Machine-learning estimates for materials that may not exist.

With ML-r²SCAN+rVV10, we obtain for melt-quenched amorphous Hf-La-Sc-O (cation ratio Hf:La:Sc = 44:35:21) (remark: a learned potential made the glass) a Young's modulus of 114 GPa.
Calculations on melt-quenched amorphous germanium-arsenic-tellurium-sulfur (4 at.% Ge, 33 at.% As, 37 at.% Te and 26 at.% S) with ML-r²SCAN+rVV10 (remark: a learned potential made the glass) yield a Young's modulus of 18.2 GPa.
With ML-r²SCAN+rVV10, we obtain for melt-quenched amorphous W-Zr-O (cation ratio W:Zr = 66:34) (remark: a learned potential made the glass) a Young's modulus of 49.6 GPa.
Calculations on melt-quenched amorphous Si25.8B7.5Zr2.5O56.4N7.7 with ML-r²SCAN+rVV10 (remark: a learned potential made the glass) yield a Young's modulus of 70 GPa.
Calculations on amorphous C55B21N18Ge6 at 2.987 g/cm³ with ML-r²SCAN+rVV10 (remark: a learned potential made the glass) yield a Young's modulus of 469 GPa.
With ML-r²SCAN+rVV10, we obtain for melt-quenched amorphous Mg19.3Ti15.4Al9.2O40.4N15.7 (remark: a learned potential made the glass) a Young's modulus of 137 GPa.
With ML-r²SCAN+rVV10, we obtain for amorphous Sb50Ge5Si45 (remark: a learned potential made the glass) a Young's modulus of 54 GPa.
Calculations on melt-quenched amorphous Y-Si-Ti-B-O (cation ratio Y:Si:Ti:B = 38:27:20:15) with ML-r²SCAN+rVV10 (remark: a learned potential made the glass) yield a Young's modulus of 93 GPa.
Calculations on melt-quenched amorphous Al-Ge-Hf-O (cation ratio Al:Ge:Hf = 47:41:12) with ML-r²SCAN+rVV10 (remark: a learned potential made the glass) yield a Young's modulus of 115 GPa.
Calculations on amorphous Ge26Sb12Te56Se6 with ML-r²SCAN+rVV10 (remark: a learned potential made the glass) yield a Young's modulus of 22.0 GPa.
With ML-r²SCAN+rVV10, we obtain for melt-quenched amorphous Nb-Al-O (cation ratio Nb:Al = 62:38) (remark: a learned potential made the glass) a Young's modulus of 87 GPa.
With ML-r²SCAN, we obtain for amorphous Co35B34Ni26Si5 (remark: a learned potential made the glass; the modulus is about 15% above a fully relaxed glass's) a Young's modulus of 189 GPa.
With ML-r²SCAN+rVV10, we obtain for amorphous Zr75Al25 oxide (remark: a learned potential made the glass) a Young's modulus of 143 GPa.
Calculations on melt-quenched amorphous Hf31.6Si8.4O20.4N39.6 with ML-r²SCAN+rVV10 (remark: a learned potential made the glass) yield a Young's modulus of 168 GPa.
Calculations on amorphous Sn27Ge22Se41S10 with ML-r²SCAN+rVV10 (remark: a learned potential made the glass) yield a Young's modulus of 26.6 GPa.
Calculations on melt-quenched amorphous Zn/Si-doped In2O3 (7 cation % Zn and 6 cation % Si) with ML-r²SCAN+rVV10 (remark: a learned potential made the glass) yield a Young's modulus of 105 GPa.
With ML-r²SCAN+rVV10, we obtain for amorphous Al49Co34Nb17 oxynitride with 75% N (remark: a learned potential made the glass) a Young's modulus of 165 GPa.
With ML-r²SCAN+rVV10, we obtain for melt-quenched amorphous Zn-Ga-Si-O (cation ratio Zn:Ga:Si = 45:36:19) (remark: a learned potential made the glass) a Young's modulus of 89 GPa.
Calculations on amorphous Ge22Sb35S24Te19 with ML-r²SCAN+rVV10 (remark: a learned potential made the glass) yield a Young's modulus of 27.0 GPa.
With ML-r²SCAN+rVV10, we obtain for melt-quenched amorphous Ga-In-Zr-O (cation ratio Ga:In:Zr = 53:39:8) (remark: a learned potential made the glass) a Young's modulus of 114 GPa.
With ML-r²SCAN+rVV10, we obtain for amorphous Si12S60Te28 (remark: a learned potential made the glass) a Young's modulus of 14.2 GPa.
With ML-r²SCAN+rVV10, we obtain for melt-quenched amorphous tin-silicon-arsenic-selenium (11 at.% Sn, 7 at.% Si, 17 at.% As and 65 at.% Se) (remark: a learned potential made the glass) a Young's modulus of 15.9 GPa.
Calculations on melt-quenched amorphous Zn-Ge-W-O (cation ratio Zn:Ge:W = 44:35:21) with ML-r²SCAN+rVV10 (remark: a learned potential made the glass) yield a Young's modulus of 61 GPa.
Calculations on amorphous Sb26Ge16Te58 with ML-r²SCAN+rVV10 (remark: a learned potential made the glass) yield a Young's modulus of 22.2 GPa.